Ni4GeP (Pnma) / ML-DFT (r2SCAN) / elastic constant C44 66.7 GPa
Rh4Ru5Ni6Co6Ta4 (C2/m) / ML-DFT (r2SCAN) / Poisson's ratio (μ) 0.301
TiPOsHf (F-43m) / ML-r2SCAN+rVV10 / elastic modulus 169 GPa
NiCdTe3O8 (C2/c) / ML-r2SCAN+U / magnetic moment per atom 0.000 Bohr magnetons per atom
Mg5Sc5Fe2Si2Ir3Rh3 (P3m1) / ML-DFT (r2SCAN) / elastic constant C11 211 GPa
WPt3Rh6Ca (P-6m2) / ML-DFT (r2SCAN) / ρ·λ 11.7 ×10⁻¹⁶ Ω m²
U2MnCu3Pt2O16 (Cmmm) / ML-r2SCAN+U / magnetic polarization J 0.070 T
La3V3Ti (Cmcm) / ML-DFT (r2SCAN) / imaginary part of the interband dielectric function at 1.25 eV 42.0
Al2In2Ba3 (Immm) / ML-DFT (r2SCAN) / total solar absorptance of an opaque surface 53.3 %
Hf23Zn8B7N15 (P2/m) / ML-DFT (r2SCAN) / total density of states (TDOS) at EF 0.193 per eV per atom
Cu5Bi4Te (I4/mmm) / ML-r2SCAN+rVV10 / mean imaginary dielectric constant ε₂ due to interband transitions at wavelengths of 800 to 2500 nm 43.4
BiMgBa2As (Cmc21) / ML-r2SCAN shifted to the HSE06 gap with spin–orbit coupling / real refractive index (589 nm) 3.82